Surrogate-model predictions

rutile GeO2 [P42/mnm], arsenic replacing germanium neighboring an interstitial vanadium atom
functional: ML-estimated HSE
remark: shallow levels aren't counted
transition level above valence band (+4/+3): 1.54 eV